Neural-network predictions for materials that may not exist

## Ag3PTe2S2 (Pmn21), Ag vacancy, in the growth that favours it most
ML-r²SCAN with HSE06 band edges results
remark: further charges may be stable
defect formation energy at mid-gap: 0.0 eV

## CsCd2GaS4 (Pmn21), Ga on Cd's site, in the growth that favours it most
ML-r²SCAN with HSE06 band edges results
remark: further charges may be stable
defect formation energy at mid-gap: -0.2 eV

## monoclinic GeSb4S7 (P2_1/m), substitutional arsenic on the germanium site, in the growth that favours it most
ML-r²SCAN+rVV10 with HSE06 band edges results
remark: further charges may be stable
defect formation energy at mid-gap: 0.2 eV

## orthorhombic Cd2HgTe3 (Cmc2_1), substitutional sodium on the mercury site, in the growth that favours it most
ML-r²SCAN+rVV10 with HSE06 band edges results
remark: further charges may be stable
defect formation energy at mid-gap: 0.5 eV